Task: estimate the ML-hybrid DFT (HSE06) result for a (11$\bar{2}$0)-oriented Zr$_7$Be$_2$O$_{16}$ surface in #148 (from the bulk band edges).
Answer: IP 6.84 eV

Task: estimate the ML-r2SCAN+rVV10 result for hexagonal NiAs (10$\bar{1}$1) grown on orthorhombic InSbS$_3$ (001) (remark: this method failed a lab check).
Answer: work per unit area to separate the interface into two free surfaces 0.83 J/m²

Task: estimate the ML-DFT (r2SCAN) result for a (122)-oriented Co$_{24}$Ga$_{16}$V$_7$Ho$_4$ surface in #47.
Answer: workfunction 4.25 eV

Task: estimate the ML-DFT (r2SCAN) result for Al$_2$OsV$_2$ in #127.
Answer: bulk modulus 187 GPa

Q: What does ML-r2SCAN+U give for IrFe$_2$MnO$_6$ in #146?
A: The bulk modulus is 197 GPa.

Task: estimate the ML-DFT (r2SCAN) result for a (10$\bar{1}$)-oriented PtBa$_6$GeP surface in #5.
Answer: workfunction 2.20 eV

Task: estimate the ML-hybrid DFT (HSE06) result for a (101)-oriented chalcopyrite BeGeAs$_2$ surface (from the bulk band edges).
Answer: IP 4.85 eV

Task: estimate the ML-hybrid DFT (HSE06) result for a Pr atom occupying a Ba lattice site in MgBaAsF in #129 (remark: further charges may be stable; 4f levels left out).
Answer: (+/0) level relative to the valence band maximum 2.11 eV

Q: What does ML-DFT (r2SCAN) give for a-SiO$_2$/(La,Sn)O$_x$/a-HfO$_2$ (La:Sn = 75:25 in the interlayer) (remark: a learned potential made the glass; this method failed a lab check; the HfO2 is largely crystalline)?
A: The change in threshold voltage is -0.525 V.

Q: What does ML-DFT (r2SCAN) give for Mo$_4$FeS$_8$ in #156?
A: The bulk modulus is 56 GPa.

Q: What does ML-DFT (r2SCAN) give for RbTl2GeS3 in C2/m?
A: The optical dielectric constant calculated with r2SCAN is 5.72.

Q: What does ML-DFT (r2SCAN) give for SnCuZr in #194?
A: The plasma frequency is 3.08 eV.

Q: What does ML-DFT (r2SCAN) give for Bi$_2$Ba$_4$Se in #122?
A: The bulk modulus is 27.4 GPa.

Q: What does ML-DFT (r2SCAN) give for Sr$_3$Ge$_{10}$C$_9$ in #146 (remark: without LO-TO splitting)?
A: The highest Γ-point phonon frequency is 930 cm-1.

Task: estimate the ML-DFT (r2SCAN) result for GaSr$_3$N$_3$ in #70.
Answer: average LTC at 300 K excluding isotope scattering, from r2SCAN Boltzmann transport calculations 3.6 W m-1 K-1

Task: estimate the ML-r2SCAN with HSE06 band edges result for a Si atom occupying a Nb lattice site in NbYO$_4$ in #15 (remark: further charges may be stable).
Answer: (0/-) level relative to the valence band maximum 1.17 eV